compound  symmetry  functional  conduction-band spin splitting [meV]
BaMgOSb$_{2}$Sr$_{2}$  I4mm, tetragonal  ML-r2SCAN with spin–orbit coupling  0